Estimates, from a fitted model

# ML-estimated lattice parameter c [Å]
SrBiF (P63mc) is 9.35
Co₂MgGe₂ (P4/mbm, #127) is 6.52
ordered Ca₀.₈Sr₀.₂O (I4/m, #87) is 6.43